# Learned estimates of DFT results for known or invented materials (not simulated directly)

[an ML model of a dielectric-dependent hybrid with spin–orbit coupling] BiSc0.5In0.5O3/Ba0.5Pb0.5TiO3 interface, strained to LaScO3 (001) (remark: this method failed a lab check): barrier height for holes going from BiSc0.5In0.5O3 to Ba0.5Pb0.5TiO3 = 0.02 eV
[ML-hybrid DFT (HSE06)] CaPtSO6 in P312: high-frequency dielectric constant = 3.99
[ML-r2SCAN+U+rVV10] Sr3NbVCr2O10 in C2/m, at 300 K: isotope-pure lattice thermal conductivity (LTC) = 6.2 W m⁻¹ K⁻¹
[ML-hybrid DFT (HSE06)] SnZnLa in P6_3mc, No. 186: predicted band gap = 0.00 eV
[ML-r2SCAN+D3] non-crystalline S0.51Ge0.31As0.18 (remark: a learned potential made the glass): ΔE_form = -0.16 eV/atom
[ML-DFT (r2SCAN)] AlAuTe2 in I-42d, No. 122, (1 0 1) surface plane, from the bulk band edges: ionization potential (IP) = 5.04 eV
[ML-r2SCAN with hybrid band edges] Ba0.5Zr0.5O1.29N0.14 on top of GaN (remark: a learned potential made the glass; this method failed a lab check): electron injection barrier = 1.53 eV
[ML-r2SCAN+rVV10 with HSE06 band edges] In2CF2 in P-3m1, Nb on C's site (remark: further charges may be stable): donor level (+/0) above E_v = 1.58 eV
[ML-r2SCAN+rVV10] La18CdSnS16 in P21/m: enthalpy of formation = -2.23 eV/atom
[ML-DFT (r2SCAN)] Fe3Sr in contact with HfO2 (remark: a learned potential made the glass; this method failed a lab check): WF_eff = 3.29 eV
[ML-hybrid DFT (HSE06)] NiSb2Se6 in C2/m, No. 12: predicted band gap = 0.00 eV
[ML-HSE06 with spin–orbit coupling] AlGaAs (Al fraction 0.125)/ZnSe interface, strained to Ge (110) (remark: this method failed a lab check): barrier height for electrons going from Al0.125Ga0.875As to ZnSe = -0.04 eV